Estimates from a network trained on simulations for possibly hypothetical materials

| Compound | Symmetry | Theory | Mean atomic volume [Å³ per atom] |
|---|---|---|---|
| yttrium titanium nitride YTi<sub>7</sub>N<sub>8</sub> | Fm-3m, no. 225 | ML-DFT (r2SCAN) | 10.1 |
| Ba<sub>4</sub>SrMgSi<sub>8</sub>B<sub>4</sub>O<sub>28</sub> | Cm, no. 8 | ML-PBE0 | 13 |
| Mo4Hf2N | Pbam | ML-DFT (r2SCAN) | 16 |
| cesium beryllium selenide Cs<sub>2</sub>BeSe<sub>2</sub> | Ibam, no. 72 | ML-r²SCAN+rVV10 | 33 |